Estimates from a network trained on simulations for known or invented materials (not first-principles results):

Formula, Symmetry, Case, Functional, Remark, Result
Zr, P63/mmc, dilute Al solute, ML-r²SCAN, -, solution enthalpy referenced to the pure solute element -0.83 eV
Ag2Cr2SiS6, C2/m, "(010) surface, from the bulk band edges", ML-HSE06, -, ionisation energy 6.74 eV
Ca4In3Bi2Au21, P-4m2, -, ML-r²SCAN, -, ρ(300 K) 37.4 μΩ·cm
amorphous Ge15Se57Lu28, -, -, ML-r2SCAN+rVV10, a learned potential made the glass, density 6.94 g/cm3
BaO5Sn2, "Cmmm, #65", -, ML-r²SCAN, -, "isotopically pure average lattice thermal conductivity at room temperature (r2SCAN, BTE) 5.9 W m-1 K-1"
La2O4Zn, "I4/mmm, #139", "(001) face, from the bulk band edges", ML-HSE06, -, ionisation energy 4.73 eV
Bi3Rh2S3Y11, "Cmcm, #63", -, ML-r²SCAN, -, ρ(300 K) 141 μΩ·cm
AgAlSeS, Cc, -, ML-r2SCAN+rVV10, -, G 17.9 GPa